Task: estimate the ML-r2SCAN result for Zr3BN5 (Pbam).
Answer: lattice contribution to the thermal conductivity at room temperature (directional average, single isotope per element, r2SCAN + BTE) 6.3 W/m·K

Task: estimate the ML-r2SCAN result for Na6Lu2SnAt12Os (C2/m) (temperature: 300).
Answer: lattice contribution to the thermal conductivity at room temperature (directional average, single isotope per element, r2SCAN + BTE) 0.34 W/m·K